Estimates, from a fitted model

ML-estimated atomic volume Ω [Å³/atom]
Th2Cr17: 14.07
C2/m U2In19Co6: 20.9
UPbAs: 25.5
P21/c CsUHMo2O8: 17.06
Cs2PuNb6Cl15O3: 23.5
ThSbRh: 24.3
CsUNbSe3: 28.3
Y2USe6: 23.9
Br2O10Pu2Se: 16.79
PuGe2Co2: 15.91
UPtS3: 19.87
U4Si3Sn3Ge9: 19.89
K3U3Ge2N13: 16.76
PuV2H2CO6: 10.75